Estimates for ideal, clean interfaces

a Nb5Te4 (100)/bcc W (110) junction was studied in ML-predicted r2SCAN+rVV10, where its work of separation equals 1.58 J/m².

a LaSn3 (111)/Bi2Te3 (0001) junction was studied in ML-predicted r2SCAN+rVV10 (remark: this method failed a lab check: work of separation), where its work of separation equals 0.51 J/m².

a TiAl3 (001)/TiNiSn (100) junction was studied in ML-predicted r2SCAN+rVV10 (remark: this method failed a lab check: work of separation), where its work of separation equals 3.24 J/m².

a TiAl (101)/BiGaO3 (001) junction was studied in ML-predicted r2SCAN+rVV10 (remark: this method failed a lab check: work of separation), where its work of separation equals 2.3 J/m².

a Sc3InN (100)/LaOBr (001) junction was studied in ML-predicted r2SCAN+rVV10 (remark: this method failed a lab check: work of separation), where its work of separation equals 0.48 J/m².

an Ag2BaSnS4 (100)/CdBr2 (0001) junction was studied in ML-predicted r2SCAN+rVV10, where its work of separation equals 0.22 J/m².

Pm-3m NdCd(111) on P63/mmc Cd(0001) was studied in ML-predicted r2SCAN+rVV10, where its work of separation equals 1.59 J/m².

the HfO2 (001) (baddeleyite structure)–Ca (001) interface was studied in ML-predicted r2SCAN+rVV10 (remark: this method failed a lab check: a work of adhesion's change between two substrates), where its work of separation equals 1.76 J/m².

Within ML-predicted r2SCAN+rVV10, a Hf2Te (100)/GeS (001) junction (remark: this method failed a lab check: work of separation) is found to have a work of separation of 1.21 J/m².

a Hf5Ge3 (10-10)/LaRh2 (100) junction was studied in ML-predicted r2SCAN+rVV10, where its work of separation equals 3.79 J/m².

Within ML-predicted r2SCAN+rVV10, a PrN (100)/SrSb2O6 (10-12) junction is found to have a work of separation of 1.62 J/m².

Within ML-predicted r2SCAN+rVV10, a TaB2 (0001)/InSe (0001) (P-6m2) junction (remark: this method failed a lab check: work of separation) is found to have a work of separation of 1.83 J/m².

a CuAl2 (211)/YRh2 (100) junction was studied in ML-predicted r2SCAN+rVV10, where its work of separation equals 3.96 J/m².

Within ML-predicted r2SCAN+rVV10, an YbSi2 (10-11)/CsCuO (110) junction (remark: this method failed a lab check: work of separation) is found to have a work of separation of 0.37 J/m².

a ZrTe2 (0001)/Mg (10-10) junction was studied in ML-predicted r2SCAN+rVV10, where its work of separation equals 0.73 J/m².

a LaRhO3 (001)/KBr (110) junction was studied in ML-predicted r2SCAN+rVV10, where its work of separation equals 0.66 J/m².

Pm-3m BaNbO3(111) on R-3 Ba2BiSbO6(10-11) was studied in ML-predicted r2SCAN+rVV10 (remark: this method failed a lab check: work of separation), where its work of separation equals 2.17 J/m².

Within ML-predicted r2SCAN+rVV10, P63/mmc Sr(10-10) on I4/mmm VNi3(112) is found to have a work of separation of 2.28 J/m².

a SrN2O6 (111)/ZnO (0001)A junction was studied in ML-predicted r2SCAN+rVV10, where its work of separation equals 1.01 J/m².

Within ML-predicted r2SCAN+rVV10, the ZrO2 (110) (polar orthorhombic hafnia structure)–Ce (001) interface (remark: this method failed a lab check: a work of adhesion's change between two substrates) is found to have a work of separation of 1.88 J/m².

a TiO2 (100) (P42/mnm)/Mg2PN3 (100) junction was studied in ML-predicted r2SCAN+rVV10, where its work of separation equals 0.83 J/m².

Within ML-predicted r2SCAN+rVV10, a FeCo (110)/tetragonal PbTiO3 (210) junction (remark: this method failed a lab check: work of separation) is found to have a work of separation of 1.94 J/m².

a TiRe (100)/WC (11-20) junction was studied in ML-predicted r2SCAN+rVV10, where its work of separation equals 5.73 J/m².

Within ML-predicted r2SCAN+rVV10, a TiAl (110)/NbC (100) junction is found to have a work of separation of 2.6 J/m².

a HfN (100)/Nb3Sn (110) junction was studied in ML-predicted r2SCAN+rVV10, where its work of separation equals 3.05 J/m².

Pnma Co2Si(101) on Im-3m V(110) was studied in ML-predicted r2SCAN+rVV10, where its work of separation equals 5.62 J/m².

a GdScO3 (100)/LaGaO3 (001) junction was studied in ML-predicted r2SCAN+rVV10, where its work of separation equals 2.94 J/m².

a Nb3Ge (100)/PdCu3 (100) junction was studied in ML-predicted r2SCAN+rVV10, where its work of separation equals 3.92 J/m².

Within ML-predicted r2SCAN+rVV10, the CeO2 (110) (fluorite type)–Cu3Au (111) interface (remark: this method failed a lab check: a work of adhesion's change between two substrates) is found to have a work of separation of 1.18 J/m².

Within ML-predicted r2SCAN+rVV10, a LaLuO3 (100)/BaSrTi2O6 (100) [perovskite (110)] junction is found to have a work of separation of 2.67 J/m².

the YTaO4 (−111) (M′-fergusonite type)–Ce (001) interface was studied in ML-predicted r2SCAN+rVV10 (remark: this method failed a lab check: a work of adhesion's change between two substrates), where its work of separation equals 1.47 J/m².